Output of a DFT surrogate for real and hypothetical materials (not first-principles results).

Pt on c-BN(001) | ML-DFT (r2SCAN) | interfacial energy per unit area (γ_int) 3.87 J/m2
ZrGe₂/GaP(110) Schottky junction | ML-DFT (r2SCAN) | interfacial energy per unit area (γ_int) 0.56 J/m2